Compound & Theory & Remark & Electron barrier from the first layer into the second [eV] \\
\hline
Zn0.6875Cd0.3125Se/Zn0.8125Cd0.1875Se0.5625Te0.4375 on MgS0.4375Se0.5625(001) & ML-HSE06 with spin–orbit coupling & this method failed a lab check & 0.38 \\
Zn$_{0.375}$Cd$_{0.625}$Se/In$_{0.6875}$Al$_{0.125}$Ga$_{0.1875}$As$_{0.5}$P$_{0.5}$ heterojunction grown on GaSb(001) & ML-HSE06 with spin–orbit coupling & this method failed a lab check & -0.03 \\
Si0.5Ge0.5/Ge on InP(001) & ML-HSE06 with spin–orbit coupling & this method failed a lab check & 0.13 \\
Al0.25Ga0.75As/Al0.125Ga0.875As on Ge(110) & ML-HSE06 with spin–orbit coupling & this method failed a lab check & -0.11 \\